The ML-estimated thermal conductivity of molybdenum silver sulfide (MoAg2S4) is on the order of 1.29 W m⁻¹ K⁻¹. The ML-estimated thermal conductivity of Zr1.12Ir0.98Sb0.18P0.72 is on the order of 5.6 W m⁻¹ K⁻¹. The ML-estimated thermal conductivity of potassium gadolinium oxide (KGdO2) [No. 141] is on the order of 5.3 W m⁻¹ K⁻¹. The ML-estimated thermal conductivity of Ge3I0.08N3.63O0.22 [Fd-3m] is on the order of 18.6 W m⁻¹ K⁻¹.